Approximate values: calculated results with some random noise added.

Question: For Fd-3m La2Hf2O7(110) on P2/c Lu2WO6(001), what is the conduction band offset (La2Hf2O7 relative to Lu2WO6) in approximate r2SCAN+rVV10 with HSE06 band edges? Answer: about 2.3 eV.
What does approximate r2SCAN+rVV10 with HSE06 band edges give for the conduction band offset (Bi2Al4O9 relative to Ca3PN) of Bi2Al4O9 (100) on top of Ca3PN (110)? about -0.7 eV.
Method: approximate r2SCAN+rVV10 with HSE06 band edges; property: conduction band offset (La2Hf2O7 relative to Li2Te); structure: La2Hf2O7 (110) on top of Li2Te (110); value: 0.83 eV.
If approximate r2SCAN+rVV10 with HSE06 band edges is used for P3121 Se(10-10) on C2/m In2Ge2O7(010), the resulting conduction band offset (Se relative to In2Ge2O7) is -0.01 eV.
The predicted conduction band offset (LaLuO3 relative to AlInAs2) for LaLuO3 (100) on top of AlInAs2 (112) [zincblende (110)], using approximate r2SCAN+rVV10 with HSE06 band edges, is about 2.6 eV.
We consider I-42d AgGaTe2(110) on R3m GeTe(11-20), for which the approximate r2SCAN+rVV10 with HSE06 band edges conduction band offset (AgGaTe2 relative to GeTe) is about 0.00 eV.
We consider Si2N2O (110) on top of tetragonal GeO2 (100), for which the approximate r2SCAN+rVV10 with HSE06 band edges conduction band offset (Si2N2O relative to GeO2) is 4.89 eV.
Applied to SrH2 (001) on top of tetragonal PbTiO3 (100), approximate r2SCAN+rVV10 with HSE06 band edges gives the conduction band offset (SrH2 relative to PbTiO3) as 2.00 eV.
